At the ML-r²SCAN+rVV10 level, K6Cs3AlSb4 (potassium cesium aluminum antimonide) (P2_1/c) shows a K0 of 15.3 GPa.
At the ML-DD-r²SCANH with spin-orbit coupling level, Rb2Li2PbO4 (C2/m) shows a predicted band gap of 4.10 eV.
At the ML-DFT-r2SCAN level, an Ir3Cd/HfSiO4 stack (remark: a learned potential made the glass; this method failed a lab check) shows an effective work function (EWF) of 4.39 eV.
At the ML-HSE06 with spin–orbit coupling level, Si0.25Ge0.75/Si0.96875Ge0.03125 on GaAs(110) (remark: this method failed a lab check) shows a barrier height for holes going from Si0.25Ge0.75 to Si0.96875Ge0.03125 of 0.40 eV.